Neural-network predictions for materials that may not exist (not simulated directly):

When clinopyroxene LiGe2VO6 is calculated with ML-r2SCAN+U, the bulk modulus B0 is 102 GPa.
We ran ML-DFT-r2SCAN on Ba2Ag4AlIn3 (space group P-4m2) and found that its plasma energy ħω_p is 4.3 eV.
We ran ML-r2SCAN+rVV10 on CuCd2BS4 (space group I-4) (remark: without LO-TO splitting) and found that its top zone-centre optical mode is 605 cm^-1.
When Nb4Bi4MoPt3S12 (space group P-3m1) is calculated with ML-r2SCAN+rVV10, the predicted energy gap is 0.0 eV.